Surrogate-model predictions

Formula  Theory  Remark  Separation work [J/m²]
monoclinic GdNbO4(110) deposited on rhombohedral KErTe2(10-14)  surrogate r2SCAN+rVV10  -  0.8
hexagonal NbB2(0001) deposited on tetragonal AgInSe2(103)  surrogate r2SCAN+rVV10  this method failed a lab check: work of separation  3